Learned estimates of DFT results for known or invented materials (not simulated directly).

1. Pd3Bi2O8 (space group #12): ML-HSE06 estimated energy gap 1.11 eV